Properties predicted by machine learning for materials that may not exist (not first-principles results).

crystal	symmetry	functional	result
Au3AlSn	C2/m	ML-r2SCAN meta-GGA	plasma frequency 5.71 eV
Th2Nb6CrCo17Cu	P4/mmm	ML-r2SCAN meta-GGA	plasma frequency 2.21 eV
ZrV6Te2Ir3	Amm2	ML-r2SCAN+rVV10	plasma frequency 1.99 eV
Y2Ga2Co4Cu2As2C	I-4	ML-r2SCAN meta-GGA	plasma frequency 2.22 eV
Co2NiGe3	Cmmm	ML-r2SCAN meta-GGA	plasma energy in r2SCAN 4.81 eV
SnLa2Mg2	Cmcm	ML-r2SCAN meta-GGA	plasma frequency 2.27 eV
Sc2HfPd3Ir3	Amm2	ML-r2SCAN meta-GGA	plasma frequency 3.92 eV
CoRhNbSe6	Amm2	ML-r2SCAN+U	plasma frequency 1.89 eV
LaPd2Al9	I41/amd	ML-r2SCAN meta-GGA	plasma frequency 3.50 eV
Sc3Re2Au3	P-62m	ML-r2SCAN meta-GGA	plasma frequency 3.42 eV
Sr3La6Ir5Pd2Pt3	P-4m2	ML-r2SCAN meta-GGA	plasma frequency 2.72 eV
Ba3PtIn3Sn2	P-62m	ML-r2SCAN meta-GGA	plasma frequency 2.80 eV
Sr10Ag10Sn9Ge6	C2/m	ML-r2SCAN meta-GGA	plasma frequency 2.52 eV
Y2Ir4CuP3	P-4m2	ML-r2SCAN meta-GGA	plasma frequency 3.22 eV
NbCd2NiSn2As6	Pnma	ML-r2SCAN+rVV10	plasma frequency 1.87 eV
CoNiS4	P2/m	ML-r2SCAN+rVV10	plasma frequency 3.54 eV